Estimated by a model fitted to DFT

4H-SiC (P63mc), S on C's site next to S on Si's site
functional: estimated HSE06
remark: shallow levels aren't counted
(1+/2+) CTL above the VBM: 2.31 eV

HfO2 (hafnium oxide) (Pca2_1), La(Hf)–Co(i) pair
functional: estimated HSE06
remark: shallow levels aren't counted
(2+/3+) CTL below the CBM: 5.71 eV